Formula  Symmetry  Case  Theory  Remark  Result
BiAlTeO₆  P-6c2, hexagonal  -  ML-HSE06 hybrid DFT  -  electronic permittivity 4.20
junction between ZnSe and GaAsP (50% P), strained to Si (110)  -  -  ML-HSE06 + spin-orbit coupling  this method failed a lab check  electron barrier from the first layer into the second 0.16 eV
α-Ga₂O₃ (0001)–ErAu₂ interface  -  -  ML-r2SCAN meta-GGA  -  interface energy -2.43 J/m²
thallium manganese trifluoride  Pnma, orthorhombic  -  ML-r²SCAN+U  -  mean electron mass 0.56 electron masses
BiTeS₄  P4/nmm, tetragonal  (103) face  ML-r2SCAN meta-GGA  -  work function 5.12 eV
Tl₂PbO₄  Fd-3m, cubic  Fe_Pb defect  ML-DD-RSH-CAM  further charges may be stable  transition level above valence band (+1/0) 1.81 eV
Bi5Ga3I12  R-3c  -  ML-r²SCAN+rVV10  -  hole mass 4.3 m_e
Ca in Pt at 400 K  -  -  ML-r2SCAN meta-GGA  -  free energy of segregation to grain boundaries -0.92 eV